Machine-learning estimates, not calculations

| formula | functional | remark | work of separation W_sep [J/m²] |
|---|---|---|---|
| tetragonal FeNi(001) on tetragonal CuInTe2(001) | surrogate r²SCAN+rVV10 | this method failed a lab check: work of separation | 1.7 |
| hexagonal Ti2AlN(0001) on tetragonal NbAs(001) | surrogate r²SCAN+rVV10 | - | 4.51 |
| tetragonal In(101) on orthorhombic AuSn4(001) | surrogate r²SCAN+rVV10 | - | 1.02 |
| hexagonal Ru(0001) on cubic LaBi(100) | surrogate r²SCAN+rVV10 | - | 2.35 |
| cubic Ge(100) on monoclinic GdTaO4(010) | surrogate r²SCAN+rVV10 | - | 0.57 |
| I41/a CaMoO4(001) on R-3c LaAlO3(11-20) | surrogate r²SCAN+rVV10 | - | 1.01 |
| P42/m PdS(001) on Pm-3m KZnF3(100) | surrogate r²SCAN+rVV10 | - | 0.69 |
| Pm-3m Ni3Si(111) on Fm-3m BaF2(110) | surrogate r²SCAN+rVV10 | this method failed a lab check: work of separation | 0.47 |
| cubic SrPd2(111) on rhombohedral ScCl3(0001) | surrogate r²SCAN+rVV10 | this method failed a lab check: work of separation | 0.53 |
| cubic NiMnSb(111) on orthorhombic Mo2C(101) | surrogate r²SCAN+rVV10 | - | 3.98 |
| hexagonal MoN(10-10) on tetragonal BaTiO3(100) | surrogate r²SCAN+rVV10 | this method failed a lab check: work of separation | 2.32 |
| cubic Na(110) on tetragonal CaMoO4(112) | surrogate r²SCAN+rVV10 | this method failed a lab check: work of separation | 0.79 |
| I4/mmm TiGa3(001) on Pm-3n Nb3Sn(100) | surrogate r²SCAN+rVV10 | - | 3.36 |
| Ru(0001) on a Mo-terminated rhombohedral MoB2-type MoB2(0001) substrate | surrogate r²SCAN+rVV10 | this method has passed no lab check, and failed one on pairs that react | 5.48 |
| Ga(010) on a β-YF3-type YF3(001) substrate | surrogate r²SCAN+rVV10 | this method failed a lab check: a work of adhesion's change between two substrates | 0.45 |
| Fm-3m PbSe(100) on I-42m Ag2BaGeS4(001) | surrogate r²SCAN+rVV10 | - | 0.39 |
| cubic Au(110) on orthorhombic RuAl2(001) | surrogate r²SCAN+rVV10 | this method failed a lab check: work of separation | 2.79 |
| tetragonal MoSi2(110) on hexagonal Mo2GaC(0001) | surrogate r²SCAN+rVV10 | - | 5.03 |
| orthorhombic W2C(010) on hexagonal PbI2(0001) [4H polytype] | surrogate r²SCAN+rVV10 | this method failed a lab check: work of separation | 1.29 |
| Cm AlGa3N4(010) [wurtzite (11-20)] on I-4 Cu2ZnSnS4(100) | surrogate r²SCAN+rVV10 | - | 1.08 |
| monoclinic Ta2Te3(20-1) on hexagonal Ti(0001) | surrogate r²SCAN+rVV10 | - | 1.79 |
| P-3m1 NiTe2(0001) on P21/m TaS3(10-1) | surrogate r²SCAN+rVV10 | - | 0.27 |
| orthorhombic NiSi(001) on hexagonal V2AlC(0001) | surrogate r²SCAN+rVV10 | - | 4.37 |
| orthorhombic RuAs2(010) on rhombohedral Ba3Nb2O8(0001) | surrogate r²SCAN+rVV10 | - | 0.4 |